Estimates, from a fitted model

# ML-estimated Poisson ratio; ML-estimated Debye temperature Θ_D [kelvins]; ML-estimated melting point [kelvin]; ML-estimated total thermal conductivity [W/(m K)]
Nd3P5Zn3: 0.25 335 1646 2.30
GdNi2.83Fe0.17: 0.32 298 1473 15.3
AlFe2Ta2 (Cmmm, no. 65): 0.29 364 1843 11.0
GeO2Sr: 0.27 321 1369 2.37
Ga6P: 0.24 288 544 16.7
dicobalt trioxide (Co2O3): 0.28 619 1777 17.2
Ni5Si: 0.31 453 1507 26.7
Ti3Zr0.8Hf1.2C3N2: 0.20 687 2970 24.7
B2Rh3Zn: 0.31 447 1658 38.0
germanous oxide (GeO): 0.20 380 1023 6.4
Mn3TlYb: 0.23 246 1275 2.91
Rb2GdI2Cl3: 0.30 139 891 0.76
Cu3Sc: 0.33 333 1231 58
Co2Sn2ZnZr: 0.27 362 1392 4.85
AgOP: 0.34 255 977 1.41
GaN3Zr4: 0.25 520 2470 11.1
NbRuS4: 0.25 301 1429 9.8
V3Ga0.76Sn0.24: 0.31 405 1635 5.1
Fe3Si2: 0.30 493 1507 4.83
NSi3Ti3Zr: 0.21 624 2357 22.8
Mg3Sb0.9552P0.0398Bi0.995O0.01 (P-3m1, no. 164): 0.34 199 1134 1.22
Ti0.96Zr0.04N0.96: 0.23 828 3087 55
CoMnPd: 0.30 345 1516 39.2
Ca5Rh4: 0.31 262 1105 32.4
Co12Eu: 0.29 385 1614 27.3
K2ZnO2: 0.32 309 1115 2.47
Na0.9Cs0.1Br: 0.27 200 954 1.49
ZnTiRh2N2: 0.32 386 1534 8.2
Ga2Pt2TiZn (F-43m, no. 216): 0.34 278 1360 12.6
bromine(V) oxide (Br2O5) (P63/mmc, no. 194): 0.24 223 379 2.36
Al0.358Si0.358Ni0.9894Cu0.2946: 0.32 427 1385 27.0
In4S3: 0.25 225 933 1.03